Estimates, from a fitted model

For each compound: ML-estimated band gap [electron-volts]; ML-estimated bulk modulus [GPa]; ML-estimated ion-clamped dielectric constant
Sc0.4Ga1.6O3 | 4.96 174 3.66
Pb0.99Mn0.01O | 2.10 24.8 6.1
HgSe0.2S0.8 | 0.89 56 8.9
Ba3P1.9As0.1Te4O16 | 4.16 45.9 3.39
Pr4Se3F4 | 1.94 85 5.9
RbSrAsS3 | 2.64 22.7 4.33
Fm-3m Ce0.6Sm0.4Se1.9 | 0.76 73 11.7
R-3m Ge0.96Si0.04 | 0.72 75 16.4